Estimates for ideal, clean interfaces

Task: estimate the estimated r2SCAN+rVV10 result for the Sb (0001)/MoC (101̄0) (tungsten carbide structure) interface (remark: this method has passed no lab check, and failed one on pairs that react).
Answer: work of separation 0.99 J/m²